Estimated by a model fitted to DFT

Within ML-predicted r2SCAN+rVV10, R3c Ag3AsS3(11-20) deposited on P4/nmm BaHCl(001) is found to have a work of separation of 0.32 J/m².
I4/mmm In(110) deposited on Fm-3m Cu(110) was studied in ML-predicted r2SCAN+rVV10, where its work of separation equals 2.22 J/m².
Im-3m Na(111) on P63/mmc Be(0001) was studied in ML-predicted r2SCAN+rVV10, where its work of separation equals 1.22 J/m².
Within ML-predicted r2SCAN+rVV10, F-43m TiPtSn(100) deposited on Fm-3m SrS(100) is found to have a work of separation of 1.1 J/m².